# Machine-learning estimates for real and hypothetical materials

ML-r²SCAN+rVV10 with HSE06 band edges run on palmierite-type Ba3V2O8(0001) deposited on cubic Ca3BiN(110) finished: valence-band edge of Ba3V2O8 above that of Ca3BiN = -4.99 eV
ML-r²SCAN+rVV10 with HSE06 band edges run on Pm-3m ScF3(110) on 4H SiC(10-10), fit 3 finished: valence-band edge of ScF3 above that of SiC = -5.02 eV
ML-r²SCAN+rVV10 with HSE06 band edges run on hexagonal LiO(10-10) deposited on tetragonal Ba2PbO4(110) finished: valence-band edge of LiO above that of Ba2PbO4 = 0.71 eV
ML-r²SCAN+rVV10 with HSE06 band edges run on cubic GaSb(110) deposited on perovskite CaSnO3(001) finished: valence-band edge of GaSb above that of CaSnO3 = 3.64 eV
ML-r²SCAN+rVV10 with HSE06 band edges run on Pnma YCuS2(100) on P4/nmm NaMgAs(001) finished: valence-band edge of YCuS2 above that of NaMgAs = -1.68 eV
ML-r²SCAN+rVV10 with HSE06 band edges run on chalcopyrite CuAlTe2(110) deposited on trigonal HfSe2(0001) finished: valence-band edge of CuAlTe2 above that of HfSe2 = 0.43 eV
ML-r²SCAN+rVV10 with HSE06 band edges run on P42/mnm SnO2(100) on I-43d Sc4C3(110) finished: valence-band edge of SnO2 above that of Sc4C3 = -3.51 eV
ML-r²SCAN+rVV10 with HSE06 band edges run on cubic GaSb(110) deposited on orthorhombic Ag2BaSnS4(010) finished: valence-band edge of GaSb above that of Ag2BaSnS4 = 0.55 eV
ML-r²SCAN+rVV10 with HSE06 band edges run on orthorhombic BaCl2(100) deposited on M'-GdTaO4(001) (remark: 4f levels left out) finished: valence-band edge of BaCl2 above that of GdTaO4 = 0.21 eV
ML-r²SCAN+rVV10 with HSE06 band edges run on rhombohedral Bi2Se3(0001) deposited on cubic BaTe(100) finished: valence-band edge of Bi2Se3 above that of BaTe = -0.80 eV
ML-r²SCAN+rVV10 with HSE06 band edges run on hexagonal CaTa4O11(11-20) deposited on hexagonal LaSeF(0001) finished: valence-band edge of CaTa4O11 above that of LaSeF = -2.24 eV
ML-r²SCAN+rVV10 with HSE06 band edges run on TiO2(100) [P42/mnm] deposited on orthorhombic YCuS2(100) finished: valence-band edge of TiO2 above that of YCuS2 = -2.18 eV